Surrogate-model predictions

According to surrogate HSE06, In on Zr's site next to interstitial Ni in monoclinic ZrO2 [P21/c] has a binding energy (attraction positive) for In_Zr(-1) + Ni_i(+2) → In_Zr–Ni_i(+1) of 0.75 eV.

According to ML-estimated HSE06, Re substituting for Ga paired with a V_O vacancy in monoclinic Ga2O3 (remark: shallow levels aren't counted) has a (+1/0) level measured from the valence band maximum of 3.39 eV.

According to ML-estimated HSE06, the Cd_Al substitutional defect paired with a vacancy on the Al sublattice at nearest-neighbour distance in θ-Al2O3 has a binding energy with pair and constituents neutral of 0.77 eV.

According to ML-HSE06, the Na_Hf substitutional defect adjacent to a single Mo atom replacing Hf in monoclinic HfO2 (remark: shallow levels aren't counted) has a ε(+1/-1) referenced to the valence band edge of 1.12 eV.

According to surrogate r2SCAN, Ru atom at an interstitial site with charge +2 in SiGe, ordered as zinc blende (the real alloy is random) has a migration energy of 1.22 eV.

According to estimated HSE06, interstitial chromium diffusion in Si2N2O [Cmc21] (orthorhombic, charge 0) has a migration enthalpy of 0.45 eV.

According to ML-predicted HSE06, the -2 state of vacancy-mediated S_F (V_F partner) in fluorite CaF2 has a diffusion barrier of 3.45 eV.

According to ML-HSE06, Mn_i^0 in GaP (zinc-blende) has a migration enthalpy of 0.52 eV.

At the ML-estimated HSE06 level, a nearest-neighbor pair of zinc at a boron site and carbon on the boron site in bulk hexagonal BN shows a complex binding energy with E_F at the conduction band's bottom of 0.26 eV.

At the ML-estimated r2SCAN level, Sn(i) in the +4 charge state in CdTe (zinc-blende) shows a migration barrier of 1.25 eV.

According to surrogate HSE06, the Bi_Si-H_Si pair in Si-I has a binding energy (positive if they attract) (between neutral defects) of 2.19 eV.

At the ML-estimated r2SCAN level, Lu on interstitial sites [+3] in In0.5Ga0.5As, with In and Ga in alternate (001) planes (the real alloy is mostly random) shows a migration enthalpy of 1.33 eV.

At the ML-estimated HSE06 level, a Li atom occupying a Zn site next to substitutional Mn on the Zn sublattice in wurtzite ZnO (remark: shallow levels aren't counted) shows a +1/0 level relative to the VBM of 0.68 eV.

According to surrogate DFT-HSE06, a carbon-on-zinc substitution complexed with a vanadium interstitial defect in cubic zinc telluride (remark: shallow levels aren't counted) has a (0/-) level relative to the valence band maximum of 1.45 eV.

At the estimated HSE06 level, the Si_Al substitutional defect with Fe substituting for Al as its nearest neighbour in wurtzite AlN shows a reaction energy gain for Fe_Al(0) + Si_Al(+1) → Fe_Al–Si_Al(+1) of 0.04 eV.

According to ML-estimated HSE06, the Na_Ga-S_N complex in hexagonal GaN has a binding energy of the 0 complex of 0.95 eV.

At the ML-estimated HSE06 level, K at an Al site beside a B atom occupying an Al site in zinc-blende AlAs shows a binding energy (Fermi level at mid-gap) of 0.56 eV.

According to surrogate HSE06, Cd on Mg's site next to F on O's site in MgO [Fm-3m] (remark: shallow levels aren't counted) has a 0/-1 thermodynamic level below the CBM of 0.25 eV.

At the ML-estimated HSE06 level, La on Ga's site next to a vacancy of O in crystalline InGaZnO4, with Ga and Zn ordered in rows (remark: shallow levels aren't counted) shows a ε(+2/0) above the valence band maximum of 2.65 eV.

According to ML-HSE06, a single Cr interstitial as a nearest neighbour of an interstitial F atom in cubic ZnS has a binding energy, neutral complex from neutral partners of 2.51 eV.

At the estimated HSE06 level, the nearest-neighbour configuration of the Sn_Si substitutional defect and interstitial K in α-quartz SiO2 shows a binding energy of the complex formed via Sn_Si(0) + K_i(+1) → Sn_Si–K_i(+1) of 0.22 eV.

According to ML-estimated HSE06, the Be_Si substitutional defect paired with an extra Cl atom between lattice sites at nearest-neighbour distance in 4H-SiC (remark: shallow levels aren't counted) has a transition level above valence band (+1/0) of 0.34 eV.

At the ML-estimated HSE06 level, Ga at an O site paired with a F interstitial in bixbyite In2O3 [Ia-3] (remark: shallow levels aren't counted) shows a +2/0 charge-state transition energy above the VBM of 2.2 eV.

According to ML-HSE06, Si on Sn's site next to Te on O's site in rutile SnO2 has a binding energy of the complex formed via Si_Sn(0) + Te_O(+6) → Si_Sn–Te_O(+6) of 1.9 eV.